At the ML-r²SCAN level, ZrSc4N4 in R-3m, no. 166 shows a universal elastic anisotropy (A_U) of 1.16.